crystal  theory  remark  Schottky barrier Φ_n [eV]
Os(0001)–monolayer GeSe interface  ML-r2SCAN+rVV10 with HSE06 band edges  this method failed a lab check  0.86
NbS₂–monolayer GeS interface  ML-r2SCAN+rVV10 with HSE06 band edges  this method failed a lab check  2.21
monolayer PtS2 on PdTe2  ML-r2SCAN+rVV10 with HSE06 band edges  this method failed a lab check  0.74
Sb(0001)–monolayer α-In₂Se₃ (tetrahedral In down) interface  ML-r2SCAN+rVV10 with HSE06 band edges  this method failed a lab check  0.42